CaNi5P3 (Cmcm) | ML-r²SCAN | daylight through a 10 nm film: 28.3 %
C4H4CuIMo2Mg (P-1) | ML-r2SCAN+rVV10 shifted to the HSE06 gap | refractive index at 589 nm: 2.94
MnCrSnO6 (P42nm), (101) surface, from the bulk band edges | ML-r2SCAN+U | electron affinity: 6.13 eV
La2Zn3Ga (No. 69) | ML-r²SCAN | daylight through a 10 nm film: 29.5 %
Fe3Co20B6 (No. 225) | ML-r²SCAN | permittivity at 633 nm (ε1): -3.7
CsCaV3InF15 (No. 15) | ML-r²SCAN | predicted least direct gap: 1.08 eV
Ca2TiSi6WAu (No. 12) | ML-r²SCAN | Debye temperature: 435 K
SrZn11Ag (No. 12) | ML-r²SCAN | reflectance (450 nm): 76.0 %